Estimates for ideal, clean interfaces

Fd-3m LaNi2(110)/Fd-3m LiZn(100) interface by ML-r2SCAN+rVV10 → ideal work of separation 2.01 J/m2
P6/mmm LaZn5(10-10)/I41/amd Mo2N(100) interface by ML-r2SCAN+rVV10 → ideal work of separation 2.65 J/m2
R-3m Pt2Te3(0001)/P4/nmm Ta2Se(001) interface by ML-r2SCAN+rVV10 → ideal work of separation 0.39 J/m2
interface between Rh(001) and Cu2O(111) by ML-r2SCAN+rVV10 (remark: this method failed a lab check: a work of adhesion's change between two substrates) → ideal work of separation 2.62 J/m2
Pnma SrZnO2(100)/F-43m GaAs(110) interface by ML-r2SCAN+rVV10 → ideal work of separation 0.6 J/m2
I4/mmm Pr2O2Te(101) on C2/m Y2Si2O7(110) by ML-r2SCAN+rVV10 → ideal work of separation 0.99 J/m2
Ni(111) on TaN(110) (rock salt structure) by ML-r2SCAN+rVV10 (remark: this method has passed no lab check, and failed one on pairs that react) → ideal work of separation 3.95 J/m2
P42/mnm IrO2(110)/P4/mmm NbRu(101) interface by ML-r2SCAN+rVV10 → ideal work of separation 4.55 J/m2